Predictions of a model fitted to DFT for known or invented materials (not simulated directly)

Compound, Theory, Remark, Cation coordination number (mean)
amorphous Hf55Al30Fe15 oxynitride with 10% N, ML-r²SCAN+rVV10, a learned potential made the glass, 5.6
amorphous La64Mg28Al8 oxide, ML-r²SCAN+rVV10, a learned potential made the glass, 5.8
"melt-quenched amorphous ZrBON (20.2 at.% Zr, 19.4 at.% B, 42.3 at.% O and 18.1 at.% N)", ML-r²SCAN+rVV10, a learned potential made the glass, 4.8
amorphous Ti64Nb16Al14La6 oxide, ML-r²SCAN+rVV10, a learned potential made the glass, 5.7
melt-quenched amorphous titanium zirconium aluminum oxide (Ti0.37Zr0.36Al0.27O1.865), ML-r²SCAN+rVV10, a learned potential made the glass, 5.7
"melt-quenched amorphous SiBAlCaON (20.7 at.% Si, 12.1 at.% B, 5.6 at.% Al, 4.7 at.% Ca, 25.6 at.% O and 31.3 at.% N)", ML-r²SCAN+rVV10, a learned potential made the glass, 4.0
"melt-quenched amorphous LaBON (23.9 at.% La, 18.8 at.% B, 44.2 at.% O and 13.2 at.% N)", ML-r²SCAN+rVV10, a learned potential made the glass, 5.4
amorphous Si53Na32B15 oxide, ML-r²SCAN+rVV10, a learned potential made the glass, 4.2